Surrogate-model predictions

Calculations on YNi2(100) on top of ScB12(100) with surrogate r2SCAN+rVV10 yield a work of separation W_sep of 4.2 J m⁻². Calculations on FeAl3Si2(100) on top of PbSe(100) with surrogate r2SCAN+rVV10 (remark: this method failed a lab check: work of separation) yield a work of separation W_sep of 0.8 J m⁻². With surrogate r2SCAN+rVV10, we obtain for Cu2SnTe3(010) on top of Nb2GaC(0001) a work of separation W_sep of 2.5 J m⁻². With surrogate r2SCAN+rVV10, we obtain for Mg4Ta2O9(0001) on top of BaAgP(0001) a work of separation W_sep of 1 J m⁻². Calculations on Pnma MoGe2(001) on Pmn21 WTe2(001) with surrogate r2SCAN+rVV10 yield a work of separation W_sep of 1.3 J m⁻². With surrogate r2SCAN+rVV10, we obtain for Fm-3m Mg2Ge(110) on Fd-3m La2Zr2O7(110) a work of separation W_sep of 0.8 J m⁻². Calculations on Ru(0001) deposited on CaTiO3(001) with surrogate r2SCAN+rVV10 (remark: this method failed a lab check: a work of adhesion's change between two substrates) yield a work of separation W_sep of 1.3 J m⁻². With surrogate r2SCAN+rVV10, we obtain for I4/mmm TiH2(101) on I41/amd Mo2N(100) a work of separation W_sep of 2.8 J m⁻². With surrogate r2SCAN+rVV10, we obtain for ZrN(100) on top of CuGaO2(01-12) (remark: this method failed a lab check: work of separation) a work of separation W_sep of 1.3 J m⁻². With surrogate r2SCAN+rVV10, we obtain for Sr(111) deposited on NbC(110) (remark: this method has passed no lab check, and failed one on pairs that react) a work of separation W_sep of 2.4 J m⁻². Calculations on Pm-3m ThRh3(111) on Fm-3m Mg2Ge(111) with surrogate r2SCAN+rVV10 (remark: this method failed a lab check: work of separation) yield a work of separation W_sep of 2.2 J m⁻². With surrogate r2SCAN+rVV10, we obtain for Ag(001) deposited on YPO4(100) (remark: this method failed a lab check: a work of adhesion's change between two substrates) a work of separation W_sep of 0.7 J m⁻². Calculations on Ag(111) deposited on LiF(001) with surrogate r2SCAN+rVV10 (remark: this method failed a lab check: a work of adhesion's change between two substrates) yield a work of separation W_sep of 0.4 J m⁻². With surrogate r2SCAN+rVV10, we obtain for cubic GeTe(100) on top of BiS2(10-1) a work of separation W_sep of 0.7 J m⁻². Calculations on SmRh(110) on top of Pt2B(0001) with surrogate r2SCAN+rVV10 yield a work of separation W_sep of 3.4 J m⁻². With surrogate r2SCAN+rVV10, we obtain for Hf3Te2(001) on top of Pt2B(10-10) a work of separation W_sep of 0.9 J m⁻². With surrogate r2SCAN+rVV10, we obtain for VB2(10-12) on top of PbS(100) (remark: this method failed a lab check: work of separation) a work of separation W_sep of 2.4 J m⁻². With surrogate r2SCAN+rVV10, we obtain for Nb2GaC(0001) on top of TlI(010) (remark: this method failed a lab check: work of separation) a work of separation W_sep of 1.2 J m⁻². Calculations on Pm-3m BaNbO3(100) on P63/mmc Ta2AlC(0001) with surrogate r2SCAN+rVV10 yield a work of separation W_sep of 2.8 J m⁻². With surrogate r2SCAN+rVV10, we obtain for CuAu3(100) on top of Pd(100) a work of separation W_sep of 4 J m⁻². With surrogate r2SCAN+rVV10, we obtain for YCu5(10-10) on top of Cu3Al(021) a work of separation W_sep of 2.9 J m⁻². With surrogate r2SCAN+rVV10, we obtain for PrHg(111) on top of NdHg(111) a work of separation W_sep of 2.4 J m⁻². Calculations on TaSi2(0001) on top of GaAs(111)A with surrogate r2SCAN+rVV10 (remark: this method failed a lab check: work of separation) yield a work of separation W_sep of 1.6 J m⁻². With surrogate r2SCAN+rVV10, we obtain for YCo5(10-10) on top of LaCuO2(01-12) (remark: this method failed a lab check: work of separation) a work of separation W_sep of 1.4 J m⁻². Calculations on HgPo(110) on top of MoGe2(001) with surrogate r2SCAN+rVV10 yield a work of separation W_sep of 2.1 J m⁻². Calculations on Hf2S(0001) on top of TiB(210) with surrogate r2SCAN+rVV10 yield a work of separation W_sep of 3.8 J m⁻². Calculations on Au(110) on top of Ag5SbS4(110) with surrogate r2SCAN+rVV10 (remark: this method failed a lab check: work of separation) yield a work of separation W_sep of 1.2 J m⁻². Calculations on PtS2(0001) on top of V2O5(001) with surrogate r2SCAN+rVV10 yield a work of separation W_sep of 0.3 J m⁻². With surrogate r2SCAN+rVV10, we obtain for Co2FeAl(111) on top of WN(10-10) a work of separation W_sep of 3.2 J m⁻². With surrogate r2SCAN+rVV10, we obtain for CrB(010) on top of MoP(10-10) a work of separation W_sep of 4.3 J m⁻². Calculations on P6/mmm SrAg5(10-10) on P6/mmm La10Si8O3(10-10) with surrogate r2SCAN+rVV10 yield a work of separation W_sep of 1.8 J m⁻². Calculations on Os(0001) deposited on Mo-terminated Mo3Si(001) with surrogate r2SCAN+rVV10 (remark: this method has passed no lab check, and failed one on pairs that react) yield a work of separation W_sep of 4.4 J m⁻².